Surrogate-model predictions

surrogate hybrid DFT (HSE06) gives Lu on Hf's site next to Si on O's site in monoclinic HfO2 (space group P21/c) (remark: shallow levels aren't counted) an acceptor ionization energy (0/-) of 3.22 eV.